Output of a DFT surrogate (not first-principles results):

- junction between InAlAs (In content 81.25%) and ZnTe on a (001) ZnTe substrate: ML-HSE06 with spin–orbit coupling (remark: this method failed a lab check) valence band offset ΔEv (positive if lower in ZnTe) 0.0 eV
- Al0.8125Ga0.1875Sb/InP on GaSb(001): ML-HSE06 with spin–orbit coupling (remark: this method failed a lab check) valence band offset ΔEv (positive if lower in InP) 0.5 eV
- junction between In0.3125Al0.6875As0.8125P0.1875 and Al0.6875Ga0.3125As0.875P0.125 on a (001) AlAs0.6875P0.3125 substrate: ML-HSE06 with spin–orbit coupling (remark: this method failed a lab check) valence band offset ΔEv (positive if lower in Al0.6875Ga0.3125As0.875P0.125) 0.1 eV
- junction between InGaAs (In content 81.25%) and InGaAs (In content 37.5%) on a (001) InP substrate: ML-HSE06 with spin–orbit coupling (remark: this method failed a lab check) valence band offset ΔEv (positive if lower in In0.375Ga0.625As) 0.0 eV
- junction between GaAs and In0.8125Al0.1875As0.75P0.25 on a (001) InP substrate: ML-HSE06 with spin–orbit coupling (remark: this method failed a lab check) valence band offset ΔEv (positive if lower in In0.8125Al0.1875As0.75P0.25) 0.3 eV
- junction between In0.125Ga0.875As0.1875P0.8125 and AlGaAs (Al content 12.5%) on a (110) Ge substrate: ML-HSE06 with spin–orbit coupling (remark: this method failed a lab check) valence band offset ΔEv (positive if lower in Al0.125Ga0.875As) -0.2 eV
- junction between InP and In0.625Ga0.375As0.625Sb0.375 on a (001) InP substrate: ML-HSE06 with spin–orbit coupling (remark: this method failed a lab check) valence band offset ΔEv (positive if lower in In0.625Ga0.375As0.625Sb0.375) -1.0 eV
- GaAs0.8125Sb0.1875/ZnS0.375Se0.625 on GaAs0.25P0.75(001): ML-HSE06 with spin–orbit coupling (remark: this method failed a lab check) valence band offset ΔEv (positive if lower in ZnS0.375Se0.625) 1.5 eV